Predictions of a model fitted to DFT for known or invented materials (not first-principles results)

[ML-HSE] tetragonal Na2SrU2O7 in #139: ε_inf = 3.63
[ML-r²SCAN with HSE06 band edges] cubic Y5Bi3O12 in #229, O self-interstitial (remark: further charges may be stable): donor level (+/0) above E_v = 0.43 eV
[ML-r²SCAN with hybrid band edges] a-Ge0.7Ta0.3O1.45 deposited on Si3Ge (remark: a learned potential made the glass; this method failed a lab check): conduction band step from Si3Ge to Ge0.7Ta0.3O1.45 = 1.15 eV
[ML-HSE06 + SOC] Hg0.6875Zn0.1875Cd0.125S0.1875Te0.8125/Hg0.375Cd0.625Te on CdTe(001) (remark: this method failed a lab check): valence band step from Hg0.375Cd0.625Te to Hg0.6875Zn0.1875Cd0.125S0.1875Te0.8125 = 0.12 eV